Machine-learning estimates, not calculations

Within ML-r2SCAN+rVV10, P6$_{3}$/mmc InGaO$_{3}$(0001) on Fm-3m Xe(111) is found to have a work of separation of 0.17 J/m².
Within ML-r2SCAN+rVV10, P6/mmm LaGa$_{2}$(10-11) on P-6m2 MoP(10-10) is found to have a work of separation of 2.21 J/m².
Within ML-r2SCAN+rVV10, Fm-3m ZrN(100) on P-31m CdAs$_{2}$O$_{6}$(10-10) (remark: this method failed a lab check: work of separation) is found to have a work of separation of 3.51 J/m².
Within ML-r2SCAN+rVV10, Pnma ZrGe(110) on Pnma YScO$_{3}$(100) (remark: this method failed a lab check: work of separation) is found to have a work of separation of 1.87 J/m².
Within ML-r2SCAN+rVV10, Pm-3m Sc$_{3}$InN(110) on Fm-3m DyH$_{2}$(111) is found to have a work of separation of 1.43 J/m².
Within ML-r2SCAN+rVV10, Fm-3m VN(100) on Pm-3m TlBr(110) (remark: this method failed a lab check: work of separation) is found to have a work of separation of 0.57 J/m².
P63/mmc Ru(0001) on P21/c La2SiO5(010) was studied in ML-r2SCAN+rVV10 (remark: this method failed a lab check: work of separation), where its work of separation equals 1.03 J/m².
Pm-3m NbRh$_{3}$(100) on Pm-3m LaAlO$_{3}$(100) was studied in ML-r2SCAN+rVV10 (remark: this method failed a lab check: work of separation), where its work of separation equals 2.75 J/m².
Within ML-r2SCAN+rVV10, I4/mcm Ta$_{5}$Si$_{3}$(110) on Cmc2$_{1}$ Si$_{2}$N$_{2}$O(110) (remark: this method failed a lab check: work of separation) is found to have a work of separation of 2.94 J/m².
Pm-3n W(100) on P2/c InNbO$_{4}$(110) was studied in ML-r2SCAN+rVV10 (remark: this method failed a lab check: work of separation), where its work of separation equals 3 J/m².
Within ML-r2SCAN+rVV10, Pm-3m Ti$_{3}$AlC(100) on P6/mmm YbSi$_{2}$(11-20) is found to have a work of separation of 2.77 J/m².
P-3m1 Zr$_{5}$Te$_{6}$(10-11) on Cmcm TlI(010) was studied in ML-r2SCAN+rVV10 (remark: this method failed a lab check: work of separation), where its work of separation equals 0.26 J/m².